Q: What does ML-r2SCAN give for the Co-Zr-Sn compound Co2ZrSn (space group Fm-3m)?
A: The lead of parallel spins over the best other order is 85 meV per magnetic atom.

Task: estimate the ML-HSE06 result for Rb24Cr7MoO28 (space group P1).
Answer: lead of parallel spins over the best other order -2 meV per magnetic atom

Task: estimate the ML-r2SCAN result for ReNi5SbPt5 (space group Cmmm).
Answer: lead of parallel spins over the best other order -1 meV per magnetic atom

Task: estimate the ML-r2SCAN result for TaGaNiAl3Fe2 (space group R3m).
Answer: lead of parallel spins over the best other order -53 meV per magnetic atom